Output of a DFT surrogate for known or invented materials.

When the orthorhombic BaTiO3(100)/tetragonal WO3(001) interface is calculated with ML-r2SCAN+rVV10 with HSE06 band edges, the valence band offset ΔEv (positive if lower in the substrate) is 1.11 eV.
When VRh3 on AlGaN2(10-10) is calculated with ML-r²SCAN, the energy per unit interface area is 2.02 J/m².
When glassy Ag0.53Ge0.33Si0.14 is calculated with ML-r²SCAN (remark: a learned potential made the glass), the static dielectric constant is 22.2.
When the (22-3) surface of Pb2TiO4 (C2/m) is calculated with ML-r²SCAN, the IP is 5.27 eV.
We ran ML-r²SCAN on a-Fe0.73C0.11B0.09Cr0.07 (remark: a learned potential made the glass) and found that its ρ is 7.28 g/cc.
We ran an ML model of a learned potential on glassy Si0.63Y0.23Sc0.08Ti0.06O1.85 and found that its ρ is 3.06 g/cc.
We ran ML-r²SCAN on the (101) surface of Cs3CdF5 (I4/mcm) and found that its specific surface energy is 0.25 J/m².
We ran ML-HSE on the orthorhombic LiAl6Sb6I (110) surface (No. 31) (from the bulk band edges) and found that its IP is 5.25 eV.
We ran ML-r²SCAN on glassy Sr0.61H0.19O0.12Fe0.08 (ρ = 1.809 g/cm³) (remark: a learned potential made the glass) and found that its static dielectric constant is 12.9.
When Bi2OS2 (P4/nmm) (at 300 K) is calculated with ML-r2SCAN+rVV10, the κ_lat without phonon-isotope scattering is 2.63 W/m·K.
We ran ML-HSE on monoclinic Li6Al20CoIO37 (No. 14) and found that its estimated bandgap energy is 2.91 eV.
When Tm2SiO5 (I41/amd) is calculated with ML-r²SCAN (remark: 4f levels left out), the estimated bandgap energy is 5.22 eV.
When the tetragonal AgAlS2(110)/tetragonal HfO2(001) interface is calculated with ML-r2SCAN+rVV10 with HSE06 band edges, the valence band offset ΔEv (positive if lower in the substrate) is 2.68 eV.
We ran ML-r²SCAN on amorphous SiO2/HfO2 with an oxide layer of 75% Zr and 25% Ba (remark: a learned potential made the glass; this method failed a lab check; the HfO2 is largely crystalline) and found that its threshold-voltage change (ΔVTH) is -0.530 V.
We ran ML-HSE on glassy S0.71Sb0.2Si0.06Se0.03 (remark: a learned potential made the glass) and found that its estimated band gap excluding tail states is 2.15 eV.
We ran ML-HSE on the C_As defect in tetragonal Ba4As2Te (No. 122) (remark: further charges may be stable) and found that its (0/−) thermodynamic transition level above the valence band edge is 1.11 eV.
When cubic Ca8N4S (No. 216) is calculated with ML-r²SCAN, the mh is 2.27 m0.
When the v_B defect in rhombohedral Ba7Pd(BO3)6 (No. 148) (at the allowed chemical potentials that minimize its formation energy) is calculated with ML-r2SCAN with HSE06 band edges (remark: further charges may be stable), the ΔHf (EF = E_VBM + Eg/2) is 3.33 eV.
When the β-Ga2O3(-201)/Hf2Si interface is calculated with ML-r²SCAN, the energy per unit interface area is -3.46 J/m².
When Lu2Hf2YC2Co3 (I4/mmm) is calculated with ML-r²SCAN, the estimated bandgap energy is 0.00 eV.
We ran ML-r²SCAN on the trigonal Ti4Sn5O18 (03-32) surface (No. 150) and found that its specific surface energy is 1.30 J/m².
We ran ML-r2SCAN+rVV10 with HSE06 band edges on Pnma LaYO3(100) on I-42d CuInS2(110), fit 2 and found that its valence band offset ΔEv (positive if lower in the substrate) is -1.92 eV.
When the diamond(111)/ScB12 interface is calculated with ML-r²SCAN, the energy per unit interface area is 2.39 J/m².
We ran ML-HSE on Te on As's site in MgAs2 (I4122) (remark: further charges may be stable) and found that its (+/0) thermodynamic transition level above the valence band edge is 1.45 eV.